Machine-learning estimates, not calculations

polar orthorhombic hafnium oxide, In hopping between interstitial positions, 3+ charge state | estimated DFT-r2SCAN | migration barrier 2.21 eV
gallium phosphide, Ni replacing Ga next to Re replacing Ga | estimated DFT-HSE06 | binding energy (positive if they attract) (between neutral defects) 1.02 eV
aluminum nitride, Br replacing N next to Ga replacing Al | ML-estimated DFT-HSE06 | binding energy (positive if they attract) (between neutral defects) 0.5 eV
baddeleyite (zirconia), Na replacing Zr next to a Zr-site vacancy | estimated DFT-HSE06 (remark: shallow levels aren't counted) | transition level below conduction band (0/-1) 4.51 eV
ordered zinc-blende GeSi, Mg hopping between interstitial positions, neutral charge state | ML-DFT-r2SCAN | migration barrier 1.29 eV
β-Si3N4 (space group P63/m), La on Si's site next to Si on N's site | ML-DFT-HSE06 | binding energy (positive if they attract) (La_Si(0) + Si_N(+1) → La_Si–Si_N(+1)) 2.19 eV
silicon, substitutional In next to substitutional O | ML-DFT-HSE06 (remark: shallow levels aren't counted) | transition level above valence band (0/-1) 0.99 eV
3C-silicon carbide, O–vacancy pair moving on the C sublattice, neutral charge state | ML-estimated DFT-r2SCAN | migration barrier 3.91 eV
wurtzite beryllium oxide (space group P6<sub>3</sub>mc, #186), Ag replacing Be next to Cr in an interstitial position | ML-DFT-HSE06 (remark: shallow levels aren't counted) | transition level above valence band (-2/-3) 9.05 eV
alpha-tin monoxide (space group P4/nmm, #129), Cu replacing Sn next to an O-site vacancy | estimated DFT-HSE06 (remark: shallow levels aren't counted) | transition level above valence band (+1/0) 0.5 eV
ceria (CeO2) (space group Fm-3m), Ag on Ce's site next to Ba on Ce's site | ML-predicted DFT-HSE06 | binding energy (positive if they attract) (between neutral defects) 1.17 eV
gallium arsenide, C–vacancy pair moving on the Ga sublattice, 2- charge state | ML-DFT-r2SCAN | migration barrier 2.89 eV